Estimates, from a fitted model

# ML-estimated heat of formation [eV per atom]; ML-estimated coefficient of linear thermal expansion [10⁻⁶/K]; ML-estimated average volume per atom [Å³]; ML-estimated thermal conductivity λ [W/(m K)]
FeNaRb3I3Cl3, -1.62 29.9 34.3 0.58
HfH4, -0.32 12.5 7.50 14.7
PbMgO3, -1.82 9.1 12.03 6.4
Sr5CrO8, -2.87 13.2 15.33 1.95
Eu3Ge6N11 (P4bm), -0.64 5.4 13.21 10.2
In3Hf, -0.23 14.4 22.1 49.7
EuHoO3, -3.73 7.9 14.24 4.06
Sn4Fe3Tl6SeS12, -0.51 13.7 25.5 0.62
MoRuSe4, -0.55 10.7 20.1 6.9
Nd0.95Ho0.05CoO2.985, -2.60 10.0 10.76 4.06
Ir3MnTi6KO22, -2.35 5.3 11.98 3.30
RhBr3, -0.59 22.5 25.5 1.96
ZrBr3.0685Cl0.1615, -1.64 28.5 31.3 0.89
La3Te2Rh3O15, -2.11 7.7 13.20 3.03
CoCl3, -0.87 24.2 21.5 1.89
ZnH, 0.01 26.3 10.47 7.0